monoclinic Au3 Sn2 Ti4 in C2/m, No. 12
functional: ML-DFT-r2SCAN
predicted band gap: 0.00 eV

tetragonal F1 Ir1 Zn1 in P-4m2, No. 115
functional: ML-DFT-r2SCAN
predicted band gap: 0.00 eV

orthorhombic Pd2 Pt2 Y7 in Imm2, No. 44
functional: ML-DFT-r2SCAN
predicted band gap: 0.00 eV

triclinic Ca2 Ge1 Se4 in P1, No. 1
functional: ML-r2SCAN+rVV10
predicted band gap: 1.87 eV

monoclinic Ca1 O6 Pr1 Sr1 Te1 in Pc, No. 7
functional: ML-r2SCAN+rVV10
remark: 4f levels left out
predicted band gap: 0.62 eV

CsErZnSe3 in Cmcm
functional: ML-r2SCAN+rVV10
remark: 4f levels left out
predicted band gap: 2.61 eV

triclinic C10H17Br5ORuSe2 in P-1, No. 2
functional: ML-r2SCAN+rVV10
predicted band gap: 1.72 eV

CuAg5Mo2Pt5 in Cmcm
functional: ML-r2SCAN+rVV10
predicted band gap: 0.00 eV